Estimated by a model fitted to DFT

ML-estimated r²SCAN+rVV10 predicts that P63/mmc Zr(10-11) on Cccm SrGa2Te4(010) (remark: this method failed a lab check: work of separation) has an interfacial work of separation of 1.65 J/m2.
ML-estimated r²SCAN+rVV10 gives Ti-terminated Ti₃AlC₂(0001) with a Zn(0001) overlayer (remark: this method has passed no lab check, and failed one on pairs that react) an interfacial work of separation of 3.39 J/m2.